Machine-learning estimates, not calculations

Crystal & Functional & Remark & Ideal work of separation [J/m²] \\
\hline
CoPt(001)/Bi2Se3O10(110) stack & estimated r2SCAN+rVV10 & this method failed a lab check: work of separation & 2.1 \\
MnPd(001)/NbRh3(111) stack & estimated r2SCAN+rVV10 & - & 4.26 \\
P63/mmc Mo2GaC(10-12) on P21/m MoTe2(001) & estimated r2SCAN+rVV10 & - & 1.2 \\
I4/mmm ZrAl3(001) on I-42d AgAlSe2(101) & estimated r2SCAN+rVV10 & this method failed a lab check: work of separation & 1.42 \\
NdGaO3(100)/Cu2ZnGeSe4(001) stack & estimated r2SCAN+rVV10 & - & 0.76 \\
CoPt(100)/CaTiO3(100) stack & estimated r2SCAN+rVV10 & this method failed a lab check: work of separation & 1.75 \\
Fm-3m InTe(110) on R-3c LaCuO3(10-14) & estimated r2SCAN+rVV10 & - & 1.35 \\
AlB2(10-11)/TaNi2(001) stack & estimated r2SCAN+rVV10 & - & 3.76 \\
tetragonal MoO2(100)/CdCN2(01-12) stack & estimated r2SCAN+rVV10 & this method failed a lab check: work of separation & 0.56 \\
I4/mcm CuAl2(110) on P63/mmc Lu(0001) & estimated r2SCAN+rVV10 & - & 2.94 \\
Immm Nb3B4(101) on R-3 BaSnF6(01-12) & estimated r2SCAN+rVV10 & this method failed a lab check: work of separation & 1.89 \\
NiAl(110)/RbO(001) stack & estimated r2SCAN+rVV10 & this method failed a lab check: work of separation & 0.46 \\